Machine-learning estimates, not calculations

Compound & Functional & Remark & Work of separation [J/m²] \\
\hline
NiAl(110) on top of zircon-type ScPO$_4$(100) & surrogate r2SCAN+rVV10 & this method failed a lab check: a work of adhesion's change between two substrates & 0.54 \\
PtCoO$_2$(11$\bar{2}$0) on top of TlI(001) & surrogate r2SCAN+rVV10 & this method failed a lab check: work of separation & 0.95 \\
NbFeSb(110) on top of ZnV$_2$O$_6$(001) & surrogate r2SCAN+rVV10 & - & 1.39 \\
Pm-3m TiRe(100) on I4/mcm Mo5Si3(100) & surrogate r2SCAN+rVV10 & - & 5.76 \\
AuZn(111) on top of TiIr$_3$(100) & surrogate r2SCAN+rVV10 & - & 3.85 \\
hexagonal MoTe$_2$(0001) on top of GeS(100) & surrogate r2SCAN+rVV10 & - & 0.34 \\
Co$_2$MnSi(110) on top of Zr$_2$Si(001) & surrogate r2SCAN+rVV10 & - & 3.84 \\
P63/mmc Hf3Al3C5(0001) on I41/amd TiO2(112) & surrogate r2SCAN+rVV10 & this method failed a lab check: work of separation & 2.57 \\
NiMnSb(111) on top of Nb$_3$Se$_4$(10$\bar{1}$0) & surrogate r2SCAN+rVV10 & - & 1.76 \\
I4/m Nb5Se4(100) on Fm-3m ThN(100) & surrogate r2SCAN+rVV10 & - & 0.82 \\
B$_6$As(01$\bar{1}$2) on top of La$_2$O$_2$S(0001) & surrogate r2SCAN+rVV10 & - & 1.62 \\
CuS$_2$(100) on top of Cs$_2$HgO$_2$(101) & surrogate r2SCAN+rVV10 & this method failed a lab check: work of separation & 0.3 \\